Rough figures, taken from calculations and perturbed at random

Task: estimate the approximate HSE06 result for F migration by the interstitial mechanism in SnO2 (P42/mnm) (rutile, charge -1).
Answer: migration barrier (along [0 0 1]) 0.14 eV

Task: estimate the approximate HSE06 result for a B–H defect pair (B_Mg–H_i) in magnesium monoxide (MgO) (Fm-3m, #225).
Answer: transition level below conduction band (+2/0) 3.32 eV

Task: estimate the approximate HSE06 result for a C–C defect pair (CO–CO) in baddeleyite (zirconium(IV) oxide) (remark: a level of C_O–C_O may be missing).
Answer: transition level below conduction band (-2/-4) 0.59 eV

Task: estimate the approximate HSE06 result for N on Se's site in 2H-WSe2 (P63/mmc).
Answer: transition level below conduction band (0/-1) 1.28 eV

Q: What does approximate HSE06 give for Ru migration by the interstitial mechanism in BeO (P63mc) (wurtzite, charge +1, unpaired electrons: 1)?
A: The migration barrier (within the (0 0 1) plane) is 1.28 eV.

Task: estimate the approximate HSE06 result for a Sr–H defect pair (Sr_La–H_i) in rhombohedral perovskite lanthanum aluminium oxide.
Answer: transition level above valence band (+1/0) -0.22 eV

Task: estimate the approximate HSE06 result for a B–Sc defect pair (BAl–ScAl) in 2H-aluminium nitride.
Answer: transition level above valence band (0/-1) 5.84 eV

Q: What does approximate HSE06 give for a C–N defect pair (C_i–N_i) in diamond cubic elemental silicon?
A: The transition level above valence band (0/-1) is 1.07 eV.

Q: What does approximate HSE06 give for a S–vacancy defect pair (SAs–VAs) in zincblende gallium monoarsenide (F-43m, #216) (remark: S_As–v_As can rearrange into a lower defect; v_As can rearrange into a lower defect)?
A: The binding energy (positive if they attract) (Fermi level at the valence band's top) is -0.13 eV.

Task: estimate the approximate HSE06 result for a C–Zr defect pair (CO–ZrAl) in α-aluminum(III) oxide (R-3c, #167) (remark: C_O–Zr_Al(-2) is lower with its parts further apart; C_O–Zr_Al(-2) has rearranged away from the named sites; the host may rearrange around C_O–Zr_Al(-2)).
Answer: binding energy (positive if they attract) (C_O(-2) + Zr_Al(0) → C_O–Zr_Al(-2)) 1.22 eV

Task: estimate the approximate HSE06 result for a vacancy–H defect pair (V_As–H_i) in cubic boron monoarsenide (F-43m, #216) (remark: v_As–H_i(-1) can rearrange into a lower defect; v_As–H_i can rearrange into a lower defect; v_As(-1) can rearrange into a lower defect).
Answer: binding energy (positive if they attract) (Fermi level at the conduction band's bottom) 3.05 eV

Task: estimate the approximate HSE06 result for a Sr–Y defect pair (SrHf–YHf) in polar orthorhombic hafnium(IV) oxide (Pca21, #29).
Answer: binding energy (positive if they attract) (Sr_Hf(0) + Y_Hf(-1) → Sr_Hf–Y_Hf(-1)) 0.07 eV

Task: estimate the approximate r2SCAN result for Cl migration by the vacancy mechanism in In2O3 (Ia-3) (bixbyite, on O's site, paired with a vacancy of O, charge +3).
Answer: migration barrier (in all three dimensions) 2.66 eV

Task: estimate the approximate r2SCAN result for Ti migration by the vacancy mechanism in Nb (Im-3m) (bcc, on Nb's site, paired with a vacancy of Nb).
Answer: migration barrier (in all three dimensions) 0.77 eV

Task: estimate the approximate HSE06 result for a Si–F defect pair (Si_Ga–F_i) in indium gallium zinc oxide (InGaZnO4) (P2/m, #10) (ordered alloy structure) (remark: Si_Ga–F_i(0) can rearrange into a lower defect; Si_Ga–F_i can rearrange into a lower defect; F_i can rearrange into a lower defect).
Answer: binding energy (positive if they attract) (Si_Ga(+1) + F_i(-1) → Si_Ga–F_i(0)) 0.07 eV

Q: What does approximate HSE06 give for a Cl–H defect pair (Cl_S–H_i) in tungstenite (tungsten(IV) sulfide) (P63/mmc, #194)?
A: The binding energy (positive if they attract) (Cl_S(0) + H_i(-1) → Cl_S–H_i(-1)) is 0.71 eV.

Task: estimate the approximate HSE06 result for a B–Be defect pair (BSi–BeSi) in 4H-carborundum.
Answer: binding energy (positive if they attract) (between neutral defects) 0.61 eV

Task: estimate the approximate HSE06 result for migration of the Pt interstitial in ordered ferroelectric Hf0.5Zr0.5O2 (2+ charge state).
Answer: migration barrier (along [1 0 0]) 2.55 eV

Task: estimate the approximate HSE06 result for Sn migration by the interstitial mechanism in Si3N4 (P63/m) (β-phase, charge +2).
Answer: migration barrier (along [0 0 1]) 0.02 eV

Task: estimate the approximate r2SCAN result for migration of the Br interstitial in zincblende zinc monoselenide (1- charge state).
Answer: migration barrier (in all three dimensions) 0.36 eV

Task: estimate the approximate r2SCAN result for migration of the Mn interstitial in hexagonal lanthanum sesquioxide (3+ charge state, unpaired electrons: 4) (remark: The lowest form's or the saddle's largest moves, in the smaller cell and then in HSE06, add up to over 0.8 Å, so HSE06's value is less sure).
Answer: migration barrier (within the (0 0 1) plane) 0.98 eV

Task: estimate the approximate r2SCAN result for migration of the Ga interstitial in orthorhombic yttrium(III) fluoride (3+ charge state).
Answer: migration barrier (along [0 1 0]) 1.58 eV

Task: estimate the approximate r2SCAN result for C-vacancy-assisted migration of C-site Si in diamond-cubic carbon (2- charge state).
Answer: migration barrier (in all three dimensions) 8.11 eV

Q: What does approximate r2SCAN give for P-vacancy-assisted migration of P-site Se in zincblende gallium monophosphide (2- charge state)?
A: The migration barrier (in all three dimensions) is 3.48 eV.

Task: estimate the approximate HSE06 result for an Al–H defect pair (Al_Ti–H_i) in rutile (titanium(IV) oxide) (remark: sensitive to the host's soft mode).
Answer: binding energy (positive if they attract) (Fermi level at mid-gap) -0.09 eV

Task: estimate the approximate HSE06 result for migration of the Fe interstitial in zircon-type ZrSiO4 (3+ charge state, unpaired electrons: 5).
Answer: migration barrier (along [0 0 1]) 0.6 eV

Task: estimate the approximate r2SCAN result for N-vacancy-assisted migration of N-site O in zincblende boron nitride (2+ charge state) (remark: The guest and the vacancy have formal charges of one sign, so they may repel, and be kept together only by the definition).
Answer: migration barrier (in all three dimensions) 6.99 eV

Task: estimate the approximate HSE06 result for Sn on Si's site next to a vacancy of Si in α-quartz SiO2 (P3221) (remark: Sn_Si–v_Si(-2) can rearrange into a lower defect; Sn_Si–v_Si(-2) may not be converged; Sn_Si–v_Si can rearrange into a lower defect; the host may rearrange around v_Si(-2)).
Answer: binding energy (positive if they attract) (Sn_Si(0) + v_Si(-2) → Sn_Si–v_Si(-2)) 2.22 eV

Q: What does approximate HSE06 give for a C–C defect pair (CGa–CGa) in wurtzite gallium mononitride (P63mc, #186)?
A: The binding energy (positive if they attract) (C_Ga(+1) + C_Ga(+1) → C_Ga–C_Ga(+2)) is 0.65 eV.

Q: What does approximate r2SCAN give for migration of the B interstitial in zincblende zinc telluride (1+ charge state)?
A: The migration barrier (in all three dimensions) is 0.57 eV.

Q: What does approximate HSE06 give for a Ti–vacancy defect pair (TiMo–VS) in 2H-moly disulfide?
A: The binding energy (positive if they attract) (between neutral defects) is 0.69 eV.

Q: What does approximate HSE06 give for Al on Ge's site next to Y on Ge's site in alpha-quartz GeO2 (P3121) (remark: Al_Ge–Y_Ge can rearrange into a lower defect; Y_Ge can rearrange into a lower defect)?
A: The binding energy (positive if they attract) (Al_Ge(-1) + Y_Ge(0) → Al_Ge–Y_Ge(-1)) is 0.76 eV.